Estimates, from a fitted model

Columns: ML-estimated bandgap [electron-volts]; ML-estimated average volume per atom [Å³]; ML-estimated melting point [K]; ML-estimated polycrystalline shear modulus [GPa]; ML-estimated Debye temperature θ_D [kelvin]
Na4Mn1.8Co0.2O5, 1.6 12.66 1200 33.3 430
Mg3O2, 3.2 11.48 2000 72 724
MgO0.97S0.03, 7.4 9.55 2800 126 922
Cu1.85Zn0.66Cd0.352Hg0.088SnS4.1, 1.3 20.6 1200 26.7 281
NaTiCoO4, 2.0 11.16 1700 51 493
Sr3Sn2O5F4, 4.5 13.89 1700 53 401
Tl3SeBr, 1.2 31.9 700 9.0 105
Nd4Lu3V3Pb4O26, 2.6 13.76 1700 47.5 331